ML estimates for real and hypothetical materials (not simulated directly):

ML-r²SCAN run on ZrNi2Ga on GaP(001) finished: interfacial energy γ = 0.32 J m⁻²
ML-r²SCAN run on FeNi₃/4H-SiC (0001) metal-semiconductor junction finished: interfacial energy γ = 1.94 J m⁻²